Estimates, from a fitted model

For each compound: ML-estimated work function [electron-volts]; ML-estimated Young modulus [GPa]
rhombohedral PbBi₁.₄₃Sb₀.₅₇Te₄ (space group R3̄m) | 5.1 50
Gd₂Cu₅ | 3.5 75
TmP | 4.2 160
PdIr | 5.3 310
SiTe2Cl12 | 5.7 14
Ce₂Mo₃O₉ | 3.9 170
As0.92Sb0.08 | 4.8 71
AlBi₂Se₂IF₄ | 5.3 45